crystal; theory; remark; electron barrier from the first layer into the second [eV]
Sr0.5Pb0.5SnO3–SrSnO3 heterointerface, coherently strained to (001)-oriented Ba0.5Pb0.5HfO3; an ML model of a dielectric-dependent hybrid with spin–orbit coupling; this method failed a lab check; -0.15